Estimates for ideal, clean interfaces

At the estimated r²SCAN+rVV10 level, Li2CO3(001) covered by AgMg(110) (remark: this method failed a lab check: a work of adhesion's change between two substrates) shows a work of interfacial separation per unit area of 0.43 J/m².
At the estimated r²SCAN+rVV10 level, orthorhombic PbO(100) with a trigonal MgO2H2(0001) overlayer shows an interface separation energy of 0.29 J/m².
According to estimated r²SCAN+rVV10, orthorhombic NiSi(011) with a hexagonal ZrNi3(10-11) overlayer has an interface separation energy of 4.28 J/m².
At the estimated r²SCAN+rVV10 level, P4/mmm BaNb7O9(001) on R-3m KYS2(0001) (remark: this method failed a lab check: work of separation) shows an interface separation energy of 0.33 J/m².
At the estimated r²SCAN+rVV10 level, rhombohedral LaAlO3(01-12) with a tetragonal ZnSiAs2(100) overlayer shows an interface separation energy of 1.22 J/m².
According to estimated r²SCAN+rVV10, B-terminated MgB2(10−14) covered by Ir(111) (remark: this method has passed no lab check, and failed one on pairs that react) has a work of interfacial separation per unit area of 3.61 J/m².
At the estimated r²SCAN+rVV10 level, orthorhombic Y3TaO7(100) with a cubic Ar(110) overlayer shows an interface separation energy of 0.2 J/m².
At the estimated r²SCAN+rVV10 level, orthorhombic BeSiN2(100) with a foordite SnNb2O6(100) overlayer shows an interface separation energy of 1.37 J/m².
At the estimated r²SCAN+rVV10 level, hexagonal Ti2InN(0001) with a B2 TiTc(110) overlayer shows an interface separation energy of 4.89 J/m².
According to estimated r²SCAN+rVV10, hexagonal SrPd5(10-10) with a tetragonal Nb5Se4(100) overlayer has an interface separation energy of 1.58 J/m².
At the estimated r²SCAN+rVV10 level, tetragonal BaWO4(112) with a cubic YMg(100) overlayer (remark: this method failed a lab check: work of separation) shows an interface separation energy of 1.68 J/m².
According to estimated r²SCAN+rVV10, I4/m Nb5Se4(110) on F-43m VFeSb(110) (remark: this method failed a lab check: work of separation) has an interface separation energy of 1.69 J/m².
At the estimated r²SCAN+rVV10 level, Fm-3m Co(111) on I4/mcm Ta2Ni(211) shows an interface separation energy of 4.85 J/m².
At the estimated r²SCAN+rVV10 level, tungsten carbide-type TaN(10−10) covered by V(110) (remark: this method has passed no lab check, and failed one on pairs that react) shows a work of interfacial separation per unit area of 4.52 J/m².
At the estimated r²SCAN+rVV10 level, tetragonal AlInAs2(100) [zincblende (110)] with a rhombohedral Ni3S2(01-12) overlayer (remark: this method failed a lab check: work of separation) shows an interface separation energy of 1.45 J/m².
According to estimated r²SCAN+rVV10, cubic CaO(100) with an orthorhombic TiSi(210) overlayer (remark: this method failed a lab check: work of separation) has an interface separation energy of 0.99 J/m².